Machine-learning estimates, not calculations

estimated HSE06 predicts that the complex formed by Si on the C site and a substitutional Te impurity at the Si site in 4H-SiC (remark: shallow levels aren't counted) has a (+/2+) thermodynamic transition level above the valence band edge of 2.15 eV.
estimated HSE06 gives the complex formed by an O-site vacancy and the C interstitial in α-SnO (remark: shallow levels aren't counted) a (0/2+) thermodynamic transition level above the valence band edge of 0.53 eV.
ML-HSE06 predicts that the complex formed by a substitutional Ga impurity at the Al site and a substitutional Zr impurity at the Al site in θ-Al₂O₃ (remark: shallow levels aren't counted) has a (-/0) thermodynamic transition level above the valence band edge of 5.65 eV.
estimated HSE06 gives the complex formed by a substitutional Mn impurity at the Si site and a substitutional Sn impurity at the Si site in beta-Si₃N₄ (remark: shallow levels aren't counted) a (0/+) thermodynamic transition level above the valence band edge of 1.25 eV.